Estimates for ideal, clean interfaces

formula  functional  remark  work of separation [J/m²]
KBr(100) grown on CrSi$_{2}$(10$\bar{1}$0)  ML-estimated r2SCAN+rVV10  -  0.67
NbSe$_{2}$(0001) grown on BAs(111)B  ML-estimated r2SCAN+rVV10  this method failed a lab check: work of separation  1.16
TiRu(100) grown on Ti$_{3}$AlC(100)  ML-estimated r2SCAN+rVV10  -  6.37
Cu(111) grown on Cs$_{2}$P$_{3}$(100)  ML-estimated r2SCAN+rVV10  this method failed a lab check: work of separation  0.91